Every entry in this file is a machine-learned estimate of what the listed functional would return, not a calculated or measured result. Some random noise has been added.

System: Bi(0001) on SiO2(110) (rutile structure) with 7.1e14 H atoms per square centimetre between them (remark: this method failed a lab check: a work of adhesion's change between two substrates); functional: surrogate r2SCAN+rVV10; interfacial work of separation (both surfaces relaxed, impurity retained by the one that binds it more strongly): about 0.39 J/m2.
For the Au(111)/Ti-ended tetragonal perovskite-type PbTiO3(100) interface with 13.8 atoms of B per square nanometre (remark: not checked against measurements), the relaxed work of separation (cost per unit area of detaching the film, with the impurity on the more favourable face) at the surrogate r2SCAN level of theory is about 1.35 J/m².
We report the surrogate r2SCAN+rVV10 relaxed work of separation for the Au(001)/Ni2B(112) (CuAl2 structure) junction incorporating Cl at a dose of 9.4e14 cm^-2 (remark: this method has passed no lab check, and failed one on pairs that react) as 0.8 J/m2.
Going by surrogate r2SCAN+rVV10, the work of separation for the interface between Pt(111) and rutile-type TiO2(110) containing P at 7.8 atoms per nm² (remark: this method failed a lab check: a work of adhesion's change between two substrates) should be about 1.2 J/m2.
Result for Pt3Sn(111) in contact with MgF2(101) (rutile structure) across an interface containing F at a coverage of 0.38 ML (remark: this method failed a lab check: a work of adhesion's change between two substrates), surrogate r2SCAN+rVV10 level, relaxed separation work (lower of the values for leaving the impurity on the film or on the substrate): 1.3 J/m2.
Result for Nb(110) in contact with Ti-ended Ti2AlN(0001) (211 MAX structure) across an interface containing 6.5 atoms of Al per square nanometre (remark: this method has passed no lab check, and failed one on pairs that react), surrogate r2SCAN+rVV10 level, work of separation after relaxation: 3.4 J/m2.
The surrogate r2SCAN functional places the work of adhesion (energy per area to part the interface into relaxed surfaces, leaving the impurity where the energy is lower) for an overlayer of Al(111) on fluorite-type SrF2(110) with 12.8 atoms/nm² of N at the buried interface (remark: not checked against measurements) at about 0.18 J/m2.
The short answer is that the surrogate r2SCAN interfacial work of separation for MgB2(10-11) (aluminium diboride structure) coated with In(101), with 10.4 Cl atoms per square nanometre at the boundary (remark: not checked against measurements) is 0.4 J/m².
For Al(001)/MgB2(10-11) (aluminium diboride structure) with F at 11.9 atoms per nm² between film and substrate (remark: this method has passed no lab check, and failed one on pairs that react), the work of separation (relaxed, with the impurity staying on whichever surface gives the lower energy) expected from surrogate r2SCAN+rVV10 is 1.04 J/m2.
The relaxed film-substrate work of separation that surrogate r2SCAN assigns to the Cr(110)/YSi(111) (CrB structure) junction incorporating F at 7.4 atoms per nm² (remark: not checked against measurements) is 1.7 J/m².
Using surrogate r2SCAN+rVV10, we find that the work of separation (relaxed separated slabs minus the joined interface, per unit area, with the impurity on its preferred side) for a film of Au(111) on rutile-type SnO2(110) with Si at 2/3 monolayer coverage at the interface (remark: this method failed a lab check: a work of adhesion's change between two substrates) is about 2.3 J/m2.
At the surrogate r2SCAN level, the relaxed work of separation (cost per unit area of detaching the film, with the impurity on the more favourable face) for W(110) on V-ended V3Si(001) (A15 structure) with S at 10.3 atoms per nm² where the two meet (remark: not checked against measurements) is 1.8 J/m2.
For the relaxed film-substrate work of separation for the interface between Au(111) and Co-ended CoSi(111) (FeSi structure) containing Cl at an areal density of 8.0 nm^-2 (remark: this method has passed no lab check, and failed one on pairs that react), the surrogate r2SCAN+rVV10 value is about 0.4 J/m².
